Crystal & Space group & Theory & Result \\
\hline
Y3Ti3Ag5Sn2As2S20 & P-1 & ML-r2SCAN & Poisson ratio 0.31 \\
CaLa2Ag & Immm & ML-r2SCAN & interband ε2 (0.5 eV) 67 \\
Sr4ScCo3N8 & R-3m & ML-r2SCAN & reflectance (550 nm) 36 % \\
H10Ga2N2 & Pc & ML-r2SCAN+rVV10 shifted to the HSE06 gap & estimated onset above band gap 0.32 eV \\